{"formula": "Sr3HfGa6Sn2O18", "sg": "R-3", "case": "at T = 300 K", "xc": "ML-r²SCAN", "k_L (no isotope scattering) [W/mK]": 2.36}
{"formula": "SrCa2F6 (strontium calcium fluoride)", "sg": "P-31m", "xc": "ML-r²SCAN", "isotope-pure κ_ph at T = 300 K, averaged over directions (BTE, r2SCAN) [W/mK]": 4.0}
{"formula": "CdCu3O4 (cadmium copper oxide)", "sg": "Pmn2_1", "case": "at T = 300 K", "xc": "ML-r²SCAN", "k_L (no isotope scattering) [W/mK]": 7.7}
{"formula": "Ba3AlIrO6 (barium aluminum iridium oxide)", "sg": "R-3c", "case": "at T = 300 K", "xc": "ML-r²SCAN", "k_L (no isotope scattering) [W/mK]": 5.1}